Q: What does ML-r2SCAN meta-GGA give for the (103) surface of YFe5B2 in Immm?
A: The adsorption energy of NH$_3$ calculated with the r²SCAN functional is -1.09 eV.